Surrogate-model predictions

We ran ML-predicted r²SCAN+rVV10 on a Ba₃SnO(111) (Pm-3m)/Co(0001) (P6₃/mmc) stack and found that its interfacial work of separation is 2.29 J/m2.